Surrogate-model predictions (not calculations)

Crystal & Symmetry & System & Functional & Remark & Result \\
\hline
Tl₂MgSnTe₂Se₂ & Fmm2 & - & ML-r²SCAN and r²SCAN+rVV10 & - & static dielectric constant 25.4 \\
amorphous SiO2/HfO2 with an oxide layer of 75% W and 25% Y & - & - & ML-r²SCAN & a learned potential made the glass; this method failed a lab check; the HfO2 is largely crystalline & threshold shift -0.220 V \\
Mg₃Sc₅Ga₂Ag₅ & P6̄2m & - & ML-r²SCAN & - & plasma frequency 2.89 eV \\
Zr₆Al₅Zn₄Si₄Sn₅ & Pmmm & - & ML-r²SCAN & - & predicted band gap 0.00 eV \\
monolayer GeSe on Pt(110) & - & - & ML-r²SCAN+rVV10 with HSE06 band edges & this method failed a lab check & electron barrier 0.90 eV \\
(0 0 1)-oriented Na₃YMn₂Zr₂N₆ surface & P1 & - & ML-r²SCAN & - & surface energy 0.47 J/m² \\
RbAuI2Br & C2/m & - & ML-r²SCAN+rVV10 & - & hole mass 0.268 m_e \\
MnCoRhZn & F-43m & - & ML-r²SCAN & - & formation energy -0.25 eV per atom \\
BeAs₂O₆ & P2₁/c & - & ML-r²SCAN & - & hole mass 5.4 m_e \\
Ba₇SrNi₈F₃₂ & P1 & - & ML-r²SCAN+U & - & shear modulus 28.2 GPa \\
IrP₃ & Im3̄ & point defect Si_{P} & ML-HSE & further charges may be stable & transition level above valence band (0/-1) 0.00 eV \\
Ti₁₆Ga₅N₁₂ & R3m & - & ML-r²SCAN & - & formation energy -1.57 eV per atom \\